Predictions of a model fitted to DFT for materials that may not exist.

Crystal & Symmetry & System & Theory & Remark & Result \\
\hline
amorphous Y69La31 oxide & - & - & ML-r2SCAN & a learned potential made the glass & dielectric constant κ (static) 20.6 \\
AlAsTe$_3$ & C2/m & - & ML-r2SCAN+D4 & - & bulk modulus K 16.2 GPa \\
amorphous SiAlON (28 at.% Si, 13.2 at.% Al, 24.7 at.% O and 34.1 at.% N) & - & - & ML-r2SCAN with HSE06's shift & a learned potential made the glass; this method failed a lab check & predicted band gap energy by the Tauc method 5.02 eV \\
BaFe2HgF10 & Pbcn & at 300 K & ML-r2SCAN+U & - & isotope-pure lattice thermal conductivity (LTC) 1.17 W m⁻¹ K⁻¹ \\
monolayer ZrNCl on NiSi2(110) & - & - & ML-r2SCAN+rVV10 & - & unrelaxed work of adhesion 0.28 J/m2 \\
Ru$_2$B$_3$/Si(110) interface, with interfacial Bi & - & - & ML-r2SCAN with HSE06 band edges & this method failed a lab check & E$_c$ − E$_F$ at the interface 0.35 eV \\
amorphous GaAmO$_3$–GaN interface & - & - & ML-r2SCAN with hybrid band edges & a learned potential made the glass; this method failed a lab check & CBO (GaAmO$_3$ relative to GaN) 1.12 eV \\
ZrNb2O7 & Pnna & - & ML-r2SCAN & - & bulk modulus K 131 GPa \\